OsCa₂O₆ (space group P4̄2m, #111) by ML-DFT (r2SCAN) -> polaron binding energy for holes 278 meV
Pd4InGeZn2 (space group P3m1) by ML-DFT (r2SCAN) -> reflectance (λ = 450 nm) 44.6 %